Q: What does ML-r²SCAN give for orthorhombic CoH [#63]?
A: The rms Fermi velocity is 4.43 ×10⁵ m/s.

Q: What does ML-r²SCAN give for Mg8Zn3Ga2 [Cmmm]?
A: The rms Fermi velocity is 7.36 ×10⁵ m/s.

Task: estimate the ML-r²SCAN result for trigonal GaMg6Y2 [#164].
Answer: rms Fermi velocity 4.85 ×10⁵ m/s

Q: What does ML-r²SCAN give for tetragonal Al5MnSc [#123]?
A: The rms Fermi velocity is 4.85 ×10⁵ m/s.